compound  symmetry  method  reflectance at 450 nm [%]
intermetallic V6AuMg5  Pmm2  ML-r²SCAN  55.0
FeGeSb6  C2/m  ML-r²SCAN  60.1
Zn8Si2Au  Imm2  ML-r²SCAN  68.0
CaCrAl4  Cmcm  ML-r²SCAN  59.3
intermetallic Mg2Rh3Sn  R-3m  ML-r²SCAN  58.2
hafnium titanium aluminum nitride (Hf2TiAlN)  P4/mmm  ML-r²SCAN  53.1
B2 PrHg  -  ML-r²SCAN  55.0
zirconium nickel rhodium arsenide (ZrNiRhAs2)  I-4m2  ML-r²SCAN  49.2
intermetallic HfZrMoAu  P4mm  ML-r²SCAN  51.7
intermetallic HfWAl6  P4/mmm  ML-r²SCAN  54.6
titanium molybdenum phosphide (TiMoP)  P-62m  ML-r²SCAN  57.6
intermetallic Fe4Pt15In  P4/mmm  ML-r²SCAN  65.9